Fm-3m HoAs(100) on Pnna BiTaO4(100) by ML-r2SCAN+rVV10 with HSE06 band edges (remark: this method failed a lab check; 4f levels left out) → Schottky barrier Φn 0.99 eV
P6/mmm NbAu2(11-20) on I4/mcm AgAuF4(100) by ML-r2SCAN+rVV10 with HSE06 band edges (remark: this method failed a lab check) → Schottky barrier Φn 1.20 eV
NbSe2(0001) [P63/mmc] deposited on SiC2N4(100) [Pn-3m] by ML-r2SCAN+rVV10 with HSE06 band edges (remark: this method failed a lab check) → Schottky barrier Φn 3.41 eV
InTe(110) [Fm-3m] deposited on Na2Te(111) [Fm-3m], lattice match 2 by ML-r2SCAN+rVV10 with HSE06 band edges (remark: this method failed a lab check) → Schottky barrier Φn 1.71 eV